Surrogate-model predictions

1. monoclinic Ta2O5(100)/palmierite-type Ba3P2O8(0001) junction: estimated r²SCAN+rVV10 work of separation 0.6 J/m^2
2. β-DyH2(111)/rhombohedral BaTiF6(11-20) junction: estimated r²SCAN+rVV10 (remark: this method failed a lab check: work of separation) work of separation 1 J/m^2
3. monoclinic Ta6S(10-1)/H-phase Ti2AlN(0001) junction: estimated r²SCAN+rVV10 work of separation 4.1 J/m^2
4. cubic TiIr3(111)/hexagonal close-packed Lu(0001) junction: estimated r²SCAN+rVV10 work of separation 4.6 J/m^2
5. Rh(001) on Mo2N(101) (anti-anatase structure): estimated r²SCAN+rVV10 (remark: this method has passed no lab check, and failed one on pairs that react) work of separation 4.4 J/m^2
6. Fm-3m Ag(110) on R-3m RbNdS2(10-11): estimated r²SCAN+rVV10 (remark: this method failed a lab check: work of separation) work of separation 0.6 J/m^2
7. CuPd(110) on PdCoO2(01−11) (delafossite structure): estimated r²SCAN+rVV10 (remark: this method has passed no lab check, and failed one on pairs that react) work of separation 2.4 J/m^2
8. P3121 GeO2(10-11) on Fm-3m CaO(100): estimated r²SCAN+rVV10 work of separation 1.8 J/m^2
9. Pnma IrGe(001) on P63/mmc PdTe(10-10): estimated r²SCAN+rVV10 work of separation 2.1 J/m^2
10. TaN-terminated TaN(11−21) (ε-TaN structure)/Ag(111) interface: estimated r²SCAN+rVV10 (remark: this method has passed no lab check, and failed one on pairs that react) work of separation 2 J/m^2
11. hexagonal Cd(0001)/orthorhombic HfSi2(010) junction: estimated r²SCAN+rVV10 work of separation 2.1 J/m^2
12. NaF(110) (rock salt structure)/Rh(001) interface: estimated r²SCAN+rVV10 (remark: this method failed a lab check: a work of adhesion's change between two substrates) work of separation 0.7 J/m^2
13. face-centered cubic Pb(100)/rhombohedral RbLaO2(10-14) junction: estimated r²SCAN+rVV10 (remark: this method failed a lab check: work of separation) work of separation 0.5 J/m^2
14. P6/mmm LaGa2(0001) on P63mc ZnS(10-10): estimated r²SCAN+rVV10 (remark: this method failed a lab check: work of separation) work of separation 1.8 J/m^2
15. CaFe2O4-type SrY2O4(100)/orthorhombic ZnCl2(110) junction: estimated r²SCAN+rVV10 work of separation 0.7 J/m^2
16. TiSi2(010) (C54 structure)/Re(0001) interface: estimated r²SCAN+rVV10 (remark: this method has passed no lab check, and failed one on pairs that react) work of separation 4 J/m^2
17. orthorhombic Ru4Si3(001)/face-centered cubic Al(100) junction: estimated r²SCAN+rVV10 work of separation 3.3 J/m^2
18. α-Tl(10-11)/Fe2P-type Pd2Si(10-10) junction: estimated r²SCAN+rVV10 work of separation 1.9 J/m^2
19. TaSi2(11−21) (C40 structure)/Ni(001) interface: estimated r²SCAN+rVV10 (remark: this method has passed no lab check, and failed one on pairs that react) work of separation 4.8 J/m^2
20. Fm-3m Cs2TeCl6(110) on I4/mcm Ba3SiO5(112): estimated r²SCAN+rVV10 work of separation 0.3 J/m^2
21. cubic VN(100)/tetragonal NbPd3(112) junction: estimated r²SCAN+rVV10 work of separation 2.4 J/m^2
22. D019 Ti3Al(10-10)/NaCl-type InTe(110) junction: estimated r²SCAN+rVV10 work of separation 2.3 J/m^2
23. cubic TiC(100)/hexagonal Ti2GaC(0001) junction: estimated r²SCAN+rVV10 work of separation 4.1 J/m^2
24. MgCu2-type ZrW2(111)/hexagonal Zn(0001) junction: estimated r²SCAN+rVV10 work of separation 3.4 J/m^2